Surrogate-model predictions

crystal  method  remark  work of separation [J/m2]
Im-3 IrP3(100) on F-43m AlAs(100)  ML-predicted r2SCAN+rVV10  -  1.79
Zr₂Se(100)/Pt₂Si(100)  ML-predicted r2SCAN+rVV10  -  2.25
HfH₂(101)/Zn₂PN₃(100)  ML-predicted r2SCAN+rVV10  this method failed a lab check: work of separation  1.6
ZnIn₂Se₄(100)/Sr₃P₄(110)  ML-predicted r2SCAN+rVV10  -  1.04
Fe₂B(211)/Sm₂O₂Te(101)  ML-predicted r2SCAN+rVV10  this method failed a lab check: work of separation  1.52
WC(101̄0)/MoP(101̄0)  ML-predicted r2SCAN+rVV10  -  2.57
CuMnAs(100)/YH₂(111)  ML-predicted r2SCAN+rVV10  -  2.04
LaPb₃(100)/Ti₃Ge(110)  ML-predicted r2SCAN+rVV10  -  1.97